All results below come from a machine-learned surrogate that estimates what the named method would give; none is a calculation or measurement. Some random noise has been added.

For the segregation energy (best interface site versus semiconductor bulk, negative values favour pile-up) of YPb2 (relaxed from COD 1523371) on Si(111) with substitutional In at the interface (remark: an idealized interface), estimated r2SCAN yields -1.3 eV.
Result for the As-on-Si substitution at the junction of Zr2Cu and Si(001) (remark: an idealized interface), estimated r2SCAN level, dopant segregation energy (positive if the dopant prefers the semiconductor interior to every interface site): -0.7 eV.
Property: best-site segregation energy (interface minus semiconductor interior); system: an interface between Tl (hcp) and Ge(001) containing one As atom in place of a host Ge atom (remark: an idealized interface); estimated r2SCAN value: -1.39 eV.
For the best-site segregation energy for one Zn atom in an interstitial position at the Si(001) face beneath a layer of amorphous Zr0.9Al0.1O1.95 (remark: an idealized interface; a learned potential made the glass), the estimated r2SCAN value is about -0.94 eV.
Within estimated r2SCAN, the segregation energy per dopant atom for one Hf atom in an interstitial position at the buried interface of Cd-covered SiGe(110) (remark: an idealized interface) comes to -2.1 eV.
For the Li interstitial at an interface site in the Pt2Si/Si(111) stack (remark: an idealized interface), estimated r2SCAN gives the interfacial segregation energy as -0.9 eV.
The best-site segregation energy that estimated r2SCAN assigns to a single Sn atom replacing Si at the junction of amorphous Y2O3 and Si(001) (remark: an idealized interface; a learned potential made the glass) is about -0.17 eV.
This section concerns the Mn interstitial at the SiGe(001) face beneath a layer of TaRh3 (relaxed from COD 1537859) (remark: an idealized interface), whose segregation energy per atom (most stable interface position minus a position inside the semiconductor) in estimated r2SCAN is -1.7 eV.
The estimated r2SCAN data give the segregation energy per atom (most stable interface position minus a position inside the semiconductor) for substitutional B on the Ge site at the interface that Ge(111) forms with Nb3Au2 (remark: an idealized interface) as -0.9 eV.
The table lists the estimated r2SCAN segregation energy per atom (most stable interface position minus a position inside the semiconductor) for the W_i defect at an interface site in the Yb/Si(001) stack (remark: an idealized interface) as -1.0 eV.
When Li at an interstitial site located at the Si(001)/Pt boundary (remark: an idealized interface) is treated with estimated r2SCAN, the segregation energy (final minus initial energy as the dopant leaves the semiconductor interior for the best interface site) is -1.41 eV.
As for Ge on the Si sublattice at the buried interface of Ir-covered Si(110) (remark: an idealized interface), the bulk-to-interface segregation energy with estimated r2SCAN comes out at 0.1 eV.
Evaluating the minimum segregation energy (interface minus semiconductor interior, at the most favourable site) for substitutional Te at the interface that SiGe(001) forms with PdIn (remark: an idealized interface) with estimated r2SCAN gives -1.86 eV.
Result for an interface between BaGe6 and Si(110) containing a single Be atom replacing Si (remark: an idealized interface), estimated r2SCAN level, segregation energy (energy change on moving the dopant from inside the semiconductor to its most stable interface site): -1.42 eV.
The estimated r2SCAN data give the interfacial segregation energy for Be substituting for Si at the Si(110) face beneath a layer of Mo3Ga (relaxed from COD 4003990) (remark: an idealized interface) as -2.7 eV.
